ordered In0.75Al0.25P in I-42m | ML-r2SCAN | maximum longitudinal piezoelectric strain coefficient: 0.3 pC/N
Ga8Ge3Y3 in C2/m | ML-r2SCAN | interband imaginary permittivity ε″ at 1.25 eV: 49.6